Machine-learning estimates, not calculations

* 3C-SiC (space group F-43m), Ga on C's site next to Ti on Si's site: ML-predicted HSE06 binding energy (positive if they attract) (Ga_C(+2) + Ti_Si(0) → Ga_C–Ti_Si(+2)) 0.65 eV
* diamond-cubic germanium, zinc–oxygen complex (Zn_Ge–Oᵢ): ML-HSE06 binding energy (positive if they attract) (between neutral defects) 0.21 eV
* theta-Al2O3 (space group C2/m), Ba on Al's site next to Y on Al's site: ML-HSE06 binding energy (positive if they attract) (Ba_Al(-1) + Y_Al(0) → Ba_Al–Y_Al(-1)) 0.18 eV
* monoclinic hafnium(IV) oxide, beryllium–carbon complex (Be_Hf–Cᵢ): ML-estimated HSE06 binding energy (positive if they attract) (between neutral defects) 6.9 eV
* hexagonal La2O3 (space group P-3m1), Li on La's site next to Ti on La's site: ML-predicted HSE06 binding energy (positive if they attract) (Fermi level at mid-gap) 0.55 eV
* bixbyite diindium trioxide, barium–chlorine complex (Ba_In–Cl_O): ML-predicted HSE06 binding energy (positive if they attract) (between neutral defects) 2.42 eV
* zinc-blende GaAs (space group F-43m), interstitial Ni next to interstitial vanadium (V, which isn't a vacancy): ML-estimated HSE06 binding energy (positive if they attract) (between neutral defects) 0.41 eV
* 2H-moly disulfide (space group P6₃/mmc, No. 194), sodium–oxygen complex (Na_Mo–O_S): surrogate HSE06 binding energy (positive if they attract) (Na_Mo(-2) + O_S(0) → Na_Mo–O_S(-2)) 0.94 eV
* hexagonal gallium mononitride, arsenic–manganese complex (As_N–Mnᵢ): ML-estimated HSE06 binding energy (positive if they attract) (Fermi level at mid-gap) 0.35 eV
* zinc-blende boron monoarsenide, germanium–tellurium complex (Ge_B–Te_As): ML-estimated HSE06 binding energy (positive if they attract) (Ge_B(+1) + Te_As(+1) + 2 e⁻ → Ge_B–Te_As(0)) -0.29 eV
* c-boron nitride, aluminum–hafnium complex (Al_B–Hf_B): ML-HSE06 binding energy (positive if they attract) (between neutral defects) 0.23 eV
* zinc-blende ZnSe, carbon–chlorine complex (Cᵢ–Clᵢ): surrogate HSE06 binding energy (positive if they attract) (C_i(+1) + Cl_i(0) → C_i–Cl_i(+1)) 1.49 eV
* beta-gallium sesquioxide, beryllium–chromium complex (Be_Ga–Crᵢ): ML-estimated HSE06 binding energy (positive if they attract) (Be_Ga(-1) + Cr_i(+2) → Be_Ga–Cr_i(+1)) 1.69 eV
* diamond cubic elemental silicon (space group Fd-3m, No. 227), silver–cadmium complex (Ag_Si–Cd_Si): ML-HSE06 binding energy (positive if they attract) (Ag_Si(-1) + Cd_Si(-1) → Ag_Si–Cd_Si(-2)) 1.27 eV
* hafnon (hafnium(IV) silicate), boron–carbon complex (B_Hf–C_Si): surrogate HSE06 binding energy (positive if they attract) (B_Hf(+1) + C_Si(+1) → B_Hf–C_Si(+2)) 1.17 eV
* tetragonal rutile tin(IV) oxide, cadmium–fluorine complex (Cd_Sn–F_O): ML-estimated HSE06 binding energy (positive if they attract) (Fermi level at the conduction band's bottom) 1.41 eV
* 2H-tungsten(IV) selenide (space group P6₃/mmc, No. 194), bromine–chlorine complex (Br_Se–Cl_Se): surrogate HSE06 binding energy (positive if they attract) (Br_Se(+1) + Cl_Se(0) + e⁻ → Br_Se–Cl_Se(0)) 0.2 eV
* α-quartz SiO2 (space group P3221), Mg on Si's site next to interstitial N: ML-predicted HSE06 binding energy (positive if they attract) (Mg_Si(+1) + N_i(+1) → Mg_Si–N_i(+2)) 2.7 eV
* indium gallium zinc oxide (InGaZnO₄) (space group P2/m, No. 10), sodium–sodium complex (Na_Ga–Na_In), an ordered alloy: surrogate HSE06 binding energy (positive if they attract) (Fermi level at the conduction band's bottom) -1.3 eV
* rutile TiO2 (space group P42/mnm), In on Ti's site next to interstitial H: ML-predicted HSE06 binding energy (positive if they attract) (Fermi level at mid-gap) 0.07 eV
* w-aluminium nitride, iron–lithium complex (Fe_Al–Li_Al): ML-estimated HSE06 binding energy (positive if they attract) (Fe_Al(0) + Li_Al(+1) → Fe_Al–Li_Al(+1)) 0.42 eV
* rhombohedral lanthanum aluminium oxide (space group R-3c, No. 167), hafnium–niobium complex (Hf_Al–Nb_La): ML-predicted HSE06 binding energy (positive if they attract) (Hf_Al(+1) + Nb_La(-1) → Hf_Al–Nb_La(0)) 0.54 eV
* wurtzite zinc monoxide (space group P6₃mc, No. 186), germanium–sulfur complex (Ge_Zn–S_O): ML-estimated HSE06 binding energy (positive if they attract) (Ge_Zn(0) + S_O(0) → Ge_Zn–S_O(0)) 0.17 eV
* monoclinic ZrO2 (space group P21/c), Ag on Zr's site next to Sc on Zr's site: ML-HSE06 binding energy (positive if they attract) (Fermi level at the host's own trapped hole's level) 0.3 eV